ML-r²SCAN+U+rVV10 predicts that GdZr₆VO₁₆ (gadolinium zirconium vanadium oxide) (P1, #1) has a bulk modulus of 165 GPa.
ML-DFT-r2SCAN gives C₆H₆BNO₄ (P2₁/c, #14) a CBM effective mass of 5.6 mₑ.
ML-r²SCAN+rVV10 gives amorphous Si18Ge24As11Al47 (remark: a learned potential made the glass) a dens. of 4.13 g/cc.
ML-DFT-r2SCAN gives a neutral As vacancy in CaCu2As2 (I4/mmm) (As-rich) an energy of formation of 0.69 eV.
an ML model of a dielectric-dependent hybrid with spin–orbit coupling gives the β-Al₀.₅In₀.₂₅Ga₁.₂₅O₃/β-Al₁.₂₅In₀.₂₅Ga₀.₅O₃ interface, pseudomorphic on β-Al₀.₅Ga₁.₅O₃(2̄01) (remark: this method failed a lab check) a barrier height for electrons going from β-Al₀.₅In₀.₂₅Ga₁.₂₅O₃ to β-Al₁.₂₅In₀.₂₅Ga₀.₅O₃ of 0.51 eV.
ML-HSE06 with spin–orbit coupling predicts that the InP/AlₓGa₁₋ₓAs (x = 0.75) interface, pseudomorphic on InP(001) (remark: this method failed a lab check) has a barrier height for holes going from InP to Al₀.₇₅Ga₀.₂₅As of -0.21 eV.
ML-r²SCAN+rVV10 with HSE06 band edges gives Bi(0001) on Zr-ended SrZrO3(101) (orthorhombic perovskite structure) an n-type SBH of 2.61 eV.
an ML model of a dielectric-dependent hybrid with spin–orbit coupling predicts that the SrGeO₃/SrSnO₃ interface, pseudomorphic on PbTiO₃(001) (remark: this method failed a lab check) has a barrier height for holes going from SrGeO₃ to SrSnO₃ of 0.84 eV.
ML-DFT-HSE06 predicts that Sn on Sb's site in Sr3Ga3SbSi2O14 (P321) (remark: further charges may be stable) has a trap level E_t − E_v (0/−) of 1.14 eV.
ML-DFT-r2SCAN predicts that strontium monoaluminate (P2₁/c, #14) has an electronic dielectric constant of 2.79.
ML-DD-RSH-CAM gives Si on As's site in MgAs4 (P41212) (remark: further charges may be stable) a trap level E_t − E_v (0/−) of 0.25 eV.
ML-DFT-r2SCAN predicts that a SrMgAsF(103) slab (P4/nmm, #129) has an ionization potential of 3.82 eV.
ML-DFT-r2SCAN gives Ru4AlGe3 (Pmmm) a shear modulus of elasticity of 87 GPa.
ML-HSE06 with spin–orbit coupling predicts that the In₀.₈₇₅Al₀.₁₂₅As₀.₁₂₅P₀.₈₇₅/MgS₁₋ₓSeₓ (x = 0.5625) interface, pseudomorphic on In₀.₄₃₇₅Ga₀.₅₆₂₅As(001) (remark: this method failed a lab check) has a barrier height for electrons going from In₀.₈₇₅Al₀.₁₂₅As₀.₁₂₅P₀.₈₇₅ to MgS₀.₄₃₇₅Se₀.₅₆₂₅ of 0.67 eV.
ML-r²SCAN+rVV10 with HSE06 band edges gives the 1L-HfSe₂/Zr(0001) interface (remark: this method failed a lab check) an n-type SBH of 0.23 eV.
ML-DFT-r2SCAN gives Ca8RhZn2 (Pm) a shear modulus of elasticity of 11.0 GPa.
ML-r²SCAN+rVV10 predicts that Rb₃Bi₂ScTe₆ (rubidium bismuth scandium telluride) (C2/m, #12) has a CBM effective mass of 0.75 mₑ.
ML-DFT-r2SCAN predicts that YCu₃P₂ (yttrium copper phosphide) (C2/m, #12) has a formation enthalpy of -0.69 eV per atom.
ML-DD-RSH-CAM gives a Cr dopant on a Cu site (Cr_Cu) in Ba₂CuSi₂O₇ (P4̄2₁m, #113) (remark: further charges may be stable) a trap level E_t − E_v (0/−) of 5.72 eV.
ML-DFT-r2SCAN gives Si₅BWC₂ (Cmcm, #63) a formation enthalpy of -0.02 eV per atom.
ML-DD-RSH-CAM gives Hf on Y's site in La3YO6 (Cmc21) (remark: further charges may be stable) a trap level E_t − E_v (+/0) of 5.81 eV.
ML-r²SCAN+U and HSE06 predicts that NiGeO₂ (C2/m, #12) has an ε(0) of 12.7.
ML-DFT-r2SCAN predicts that the (Si_Mn + Mn_Si) defect complex in manganese silicide (P2₁3, #198) (charge: 0) has a formation energy of a close antisite pair of 2.74 eV.
ML-DFT-r2SCAN gives the (112̄0) facet of Y₅Sn₃C (yttrium tin carbide) (P6₃/mcm, #193) an electron work function of 4.24 eV.
ML-r²SCAN with HSE06 band edges predicts that AlP(001) contacted by La₃Sn₇ (remark: this method failed a lab check) has an n-type SBH of 0.48 eV.
ML-r²SCAN+rVV10 predicts that the Ca₃Cu₂O₄Cl₂ bilayer (remark: this method failed a lab check) has an ideal work of separation of 0.323 J/m2.
ML-HSE06 with spin–orbit coupling gives the InAs/GaAs₁₋ₓSbₓ (x = 0.0625) interface, pseudomorphic on InAs(001) (remark: this method failed a lab check) a barrier height for electrons going from InAs to GaAs₀.₉₃₇₅Sb₀.₀₆₂₅ of 0.16 eV.
ML-r²SCAN+U predicts that Cs₂NpF₈ (cesium neptunium fluoride) (I4/mmm, #139) has a CBM effective mass of 28 mₑ.
ML-DFT-r2SCAN predicts that RbKCaF₄ (rubidium potassium calcium fluoride) (I4mm, #107) has a hole eff. mass of 6.7 mₑ.
ML-r²SCAN+rVV10 with HSE06 band edges gives Al(111) bonded to BaO-ended cubic perovskite-structured BaSnO₃(001) an n-type SBH of -0.69 eV.
ML-HSE06 with spin–orbit coupling gives the GaAs₁₋ₓPₓ (x = 0.4375)/AlAs₁₋ₓPₓ (x = 0.625) interface, pseudomorphic on GaAs(001) (remark: this method failed a lab check) a barrier height for holes going from GaAs₀.₅₆₂₅P₀.₄₃₇₅ to AlAs₀.₃₇₅P₀.₆₂₅ of 0.65 eV.
ML-r²SCAN+rVV10 with HSE06 band edges gives the 1L-GaTe/Ta(111) interface (remark: this method failed a lab check) an n-type SBH of 1.22 eV.